Estimates, from a fitted model

# ML-estimated C_33 [gigapascals]
Sr5Ni3 = 34.9
Fe0.99Mg0.01SiO3 = 217
NbGe = 299
F2 [P63/mmc] = 10.6
CsK3Cr2O8 = 49.4
V0.8Cr0.2Si2 = 412
FeAl2 = 270
Mg0.044Hf0.0405Zr0.0035Al0.912N = 336
Dy4Co3Te3O15 = 177
Be2Si0.95Ge0.05O4 = 383
Tl3In4Fe2AsS11 = 55
Eu0.5Ca0.5Mg2 = 55
Cl12CsGd3Ni = 50
GdBIr2Pt2 [#191] = 363
AlBrO = 49.6
AuSO2 = 68